Surrogate-model predictions

{"compound": "wurtzite AlN", "system": "substitutional Cl on the N site and Mg occupying one Al site side by side", "method": "ML-HSE06", "remark": "shallow levels aren't counted", "location of ε(+1/0) above the valence band edge [eV]": 5.26}